Rough figures, taken from calculations and perturbed at random

wurtzite beryllium monoxide, pair made of the Be vacancy and Li incorporated on the Be sublattice
functional: approximate HSE06 hybrid DFT
remark: Li_Be–v_Be(+1) can rearrange into a lower defect; Li_Be–v_Be can rearrange into a lower defect
donor level (+/0) above E_v: 0.58 eV

4H-carborundum, pair made of a Si-on-C antisite defect and Ga incorporated on the Si sublattice
functional: approximate HSE06 hybrid DFT
remark: Ga_Si–Si_C(+1) can rearrange into a lower defect; Ga_Si–Si_C can rearrange into a lower defect
donor level (+/0) above E_v: 0.59 eV

hafnium zirconate in #7, pair made of Si incorporated on the Hf sublattice and F incorporated on the O sublattice, ordered alloy structure
functional: approximate HSE06 hybrid DFT
transition level (+/-) above E_v: 4.79 eV

cubic diamond (carbon), pair made of P at a substitutional site and Mg at a substitutional site
functional: approximate HSE06 hybrid DFT
binding energy of the complex (> 0 is attractive) for Mg_C⁻ + P_C⁺ -> (Mg_C-P_C)⁰: 1.46 eV

fluorite-type calcium difluoride in #225, He hopping between interstitial positions, net charge 0
functional: approximate r2SCAN meta-GGA
energy barrier for three-dimensional migration: 1.31 eV

β-trisilicon tetranitride in #176, pair made of the Si vacancy and P incorporated on the Si sublattice
functional: approximate HSE06 hybrid DFT
remark: P_Si–v_Si can rearrange into a lower defect; v_Si(-4) may not be converged; v_Si can rearrange into a lower defect
binding energy of the complex (> 0 is attractive) for P_Si⁺ + V_Si⁴⁻ -> (P_Si-V_Si)³⁻: 2.82 eV

bixbyite In2O3 in Ia-3, Zn on In's site next to a vacancy of In
functional: approximate HSE06 hybrid DFT
binding energy of the complex (> 0 is attractive) for Zn_In⁻ + V_In⁰ -> (Zn_In-V_In)⁻: 0.39 eV

wurtzite aluminium nitride in #186, pair made of O incorporated on the N sublattice and Ca incorporated on the Al sublattice
functional: approximate HSE06 hybrid DFT
remark: at or just beyond a band edge in HSE06
transition level (0/2-) above E_v: 5.91 eV

zircon-type hafnium(IV) silicate in #141, F hopping between interstitial positions, singly positive
functional: approximate r2SCAN meta-GGA
E_m along [1 0 0]: 1.58 eV

zinc-blende ZnTe, pair made of the Zn vacancy and the Zn vacancy
functional: approximate HSE06 hybrid DFT
remark: v_Zn–v_Zn can rearrange into a lower defect
binding energy of the complex (> 0 is attractive) for V_Zn⁻ + V_Zn⁻ -> (V_Zn-V_Zn)²⁻: 0.7 eV

hafnium(IV) oxide in #29, pair made of Sr incorporated on the Hf sublattice and Sc incorporated on the Hf sublattice
functional: approximate HSE06 hybrid DFT
binding energy of the complex (> 0 is attractive) for Sc_Hf⁻ + Sr_Hf⁰ -> (Sc_Hf-Sr_Hf)⁻: 0.7 eV

wurtzite gallium mononitride in #186, pair made of the N vacancy and Fe incorporated on the Ga sublattice
functional: approximate HSE06 hybrid DFT
acceptor level (0/-) above E_v: 2.94 eV

zinc-blende boron nitride in #216, V_B-mediated Be_B diffusion, net charge -4
functional: approximate HSE06 hybrid DFT
remark: The guest and the vacancy have formal charges of one sign, so they may repel, and be kept together only by the definition
energy barrier for three-dimensional migration: 3.13 eV

corundum (aluminum(III) oxide), pair made of the Al vacancy and Si incorporated on the Al sublattice
functional: approximate HSE06 hybrid DFT
remark: Si_Al–v_Al(+3) can rearrange into a lower defect; the host may rearrange around Si_Al–v_Al(+3); Si_Al–v_Al(+2) can rearrange into a lower defect; the host may rearrange around Si_Al–v_Al(+2); Si_Al–v_Al can rearrange into a lower defect
triple donor level (3+/2+) below E_c: 8.16 eV

hexagonal lanthanum sesquioxide in #164, pair made of Sr incorporated on the La sublattice and Si incorporated on the La sublattice
functional: approximate HSE06 hybrid DFT
binding energy of the complex (> 0 is attractive) for Si_La⁺ + Sr_La⁻ -> (Si_La-Sr_La)⁰: 0.34 eV

cubic yttrium sesquioxide, pair made of N incorporated on the O sublattice and Hf incorporated on the Y sublattice
functional: approximate HSE06 hybrid DFT
donor level (+/0) above E_v: 1.72 eV

zinc-blende gallium monoarsenide, pair made of Sn incorporated on the Ga sublattice and Si incorporated on the Ga sublattice
functional: approximate HSE06 hybrid DFT
binding energy of the complex (> 0 is attractive) for Si_Ga⁺ + Sn_Ga⁺ -> (Si_Ga-Sn_Ga)²⁺: 0.03 eV

rhombohedral lanthanum aluminium oxide in #167, pair made of Sr incorporated on the La sublattice and Si incorporated on the Al sublattice
functional: approximate HSE06 hybrid DFT
binding energy of the complex (> 0 is attractive) for Si_Al⁺ + Sr_La⁰ -> (Si_Al-Sr_La)⁺: -0.16 eV

indium gallium zinc oxide in #10, pair made of a Zn-on-Ga antisite defect and Si incorporated on the Ga sublattice, ordered alloy structure
functional: approximate HSE06 hybrid DFT
binding energy of the complex (> 0 is attractive) for neutral pair from neutral constituents: 3.14 eV

β-gallium sesquioxide in #12, Cl hopping between interstitial positions, singly positive
functional: approximate HSE06 hybrid DFT
E_m along [0 1 0]: 0.11 eV

molybdenite (moly disulfide) in #194, pair made of Ti incorporated on the Mo sublattice and C incorporated on the S sublattice
functional: approximate HSE06 hybrid DFT
binding energy of the complex (> 0 is attractive) for neutral pair from neutral constituents: 0.2 eV

alpha-quartz silicon(IV) oxide, pair made of N incorporated on the O sublattice and C incorporated on the Si sublattice
functional: approximate HSE06 hybrid DFT
remark: the host may rearrange around C_Si–N_O(+1)
donor level (+/0) above E_v: 2.6 eV

zinc-blende gallium monophosphide in #216, pair made of the P vacancy and N incorporated on the P sublattice
functional: approximate HSE06 hybrid DFT
remark: N_P–v_P(-3) can rearrange into a lower defect; N_P–v_P can rearrange into a lower defect
transition level (-/3-) above E_v: 2.25 eV

fcc nickel in #225, V_Ni-mediated Ga_Ni diffusion
functional: approximate r2SCAN meta-GGA
energy barrier for three-dimensional migration: 1.42 eV

baddeleyite (zirconium(IV) oxide), pair made of the O vacancy and Nb incorporated on the Zr sublattice
functional: approximate HSE06 hybrid DFT
binding energy of the complex (> 0 is attractive) for Nb_Zr⁺ + V_O²⁺ -> (Nb_Zr-V_O)³⁺: -0.28 eV

zircon-type ZrSiO4, pair made of La incorporated on the Zr sublattice and Al incorporated on the Si sublattice
functional: approximate HSE06 hybrid DFT
binding energy of the complex (> 0 is attractive) for Al_Si⁻ + La_Zr⁻ -> (Al_Si-La_Zr)²⁻: 0.01 eV

ordered zinc-blende GaInAs2 in #115, Ru hopping between interstitial positions, doubly positive
functional: approximate r2SCAN meta-GGA
remark: At the highest saddle the closed shell isn't the lowest electronic state; If the spin changes on the way, to 2 unpaired electrons, the barrier in r2SCAN could be as low as 0.74 eV; If the spin changes on the way, to 2 unpaired electrons, the barrier in HSE06 could be as low as 0.81 eV
energy barrier for migration within the (0 0 1) plane: 0.31 eV

diamond cubic elemental silicon, pair made of Ga at a substitutional site and Ga at a substitutional site
functional: approximate HSE06 hybrid DFT
binding energy of the complex (> 0 is attractive) for E_F at midgap: -0.19 eV

rutile germanium(IV) oxide in #136, V_O-mediated Cl_O diffusion, singly positive
functional: approximate r2SCAN meta-GGA
energy barrier for three-dimensional migration: 5.18 eV

2H-tungsten(IV) selenide, pair made of the Se vacancy and Re incorporated on the W sublattice
functional: approximate HSE06 hybrid DFT
donor level (+/0) above E_v: 0.43 eV

zinc-blende aluminium arsenide in #216, Sb hopping between interstitial positions, singly negative
functional: approximate r2SCAN meta-GGA
remark: In r2SCAN a form with the displaced host atom further from the guest, or the host further rearranged, lies up to 0.6 eV below the lowest compact form
energy barrier for three-dimensional migration: 0.99 eV

zinc-blende SiGe, pair made of the Ge vacancy and B incorporated on the Ge sublattice, ordered alloy structure
functional: approximate HSE06 hybrid DFT
remark: B_Ge–v_Ge(+1) can rearrange into a lower defect; B_Ge–v_Ge(0) can rearrange into a lower defect; at or just beyond a band edge in HSE06
donor level (+/0) above E_v: -0.16 eV